Estimated by a model fitted to DFT

AlF3(01-12) on CaZn2P2(0001) / surrogate r2SCAN+rVV10 / work of separation W_sep 0.4 J/m2
antifluorite-structured Na2O(110) with a Cd(0001) overlayer / surrogate r2SCAN+rVV10 (remark: this method failed a lab check: a work of adhesion's change between two substrates) / work of separation W_sep 0.78 J/m2
MgTiO3(0001) on CaF2(111) / surrogate r2SCAN+rVV10 / work of separation W_sep 0.63 J/m2
P21/c Pb2O3(10-1) on I41/amd TaBO4(110) / surrogate r2SCAN+rVV10 / work of separation W_sep 1.41 J/m2
P63/mmc Pt2B(0001) on P6/mmm ThNi2(10-10) / surrogate r2SCAN+rVV10 / work of separation W_sep 3.94 J/m2
PtIn2(111) on WSi2(110) / surrogate r2SCAN+rVV10 / work of separation W_sep 2.01 J/m2
ZrSi(010) on cubic CuI(100) / surrogate r2SCAN+rVV10 (remark: this method failed a lab check: work of separation) / work of separation W_sep 0.78 J/m2
Ti9Se2(010) on Cu(111) / surrogate r2SCAN+rVV10 / work of separation W_sep 2.33 J/m2
TiC(100) on Bi2O2Te(101) / surrogate r2SCAN+rVV10 (remark: this method failed a lab check: work of separation) / work of separation W_sep 0.66 J/m2
Sr3SnO(100) on LiPb(11-20) / surrogate r2SCAN+rVV10 / work of separation W_sep 1.15 J/m2
P63/mmc Ti2AlC(0001) on Pnnm OsSb2(110) / surrogate r2SCAN+rVV10 (remark: this method failed a lab check: work of separation) / work of separation W_sep 3 J/m2
SrPd5(11-21) on WP2(010) / surrogate r2SCAN+rVV10 / work of separation W_sep 2.75 J/m2
Fm-3m Cs2PtCl6(111) on P21/m V2O5(001) / surrogate r2SCAN+rVV10 / work of separation W_sep 0.17 J/m2
Au(111) on RuSe2(100) / surrogate r2SCAN+rVV10 (remark: this method failed a lab check: work of separation) / work of separation W_sep 1.18 J/m2
RbF(100) on FeAs2(001) / surrogate r2SCAN+rVV10 / work of separation W_sep 0.55 J/m2
Ir(100) on W5Si3(100) / surrogate r2SCAN+rVV10 / work of separation W_sep 4.29 J/m2